Calculated results with some random noise added

1. monoclinic HfO₂, N–Nb complex (NO–NbHf): approximate DFT-HSE06 transition level ε(0/-) measured down from the CBM 1.39 eV